Y6MgSe2 (P-62m) by ML-r2SCAN+rVV10 → electronic density of states at the Fermi level N(EF) 0.8 per eV per atom
Ga4TiO8 (C2/m) by ML-DFT-r2SCAN → 66 component of the elastic stiffness tensor in Voigt notation 90 GPa
ordered Al0.875Ga0.125F3 (Ama2), at 300 K by ML-DFT-r2SCAN → lattice thermal diffusivity 1.6 mm²/s
GdScO2(O2) (P2_1), at 300 K by ML-DFT-r2SCAN → heat-capacity-weighted phonon–phonon linewidth in per cent of frequency 1.9
Sr8V2Au3 (Cmmm) by ML-DFT-r2SCAN → ε″ (interband, 1.5 eV) 17
LaCo2Zn9 (P6/mmm) by ML-DFT-r2SCAN → ωp,max 2.9 eV
TiTaF7 (I4/mmm) by ML-r2SCAN+U+rVV10 shifted to the HSE06 gap → Δn (long-wavelength limit) 0.04
LiSbOS (Pca2_1) by ML-r2SCAN+rVV10 → predicted direct band gap with SOC 1.7 eV
Y6Zn5Ge (Cmmm) by ML-DFT-r2SCAN → ε″ (interband, 1.5 eV) 26
CoPd3Se (Pbca) by ML-DFT-r2SCAN → 12 component of the elastic stiffness tensor in Voigt notation 110 GPa
Sc11Co2Ni5Rh2 (Cmmm) by ML-DFT-r2SCAN → ε″ (interband, 1 eV) 26
Sr6Ca11Al3C3N7Cl10 (Fdd2) by ML-r2SCAN shifted to the HSE06 gap → refractive index extrapolated to infinite wavelength 2.1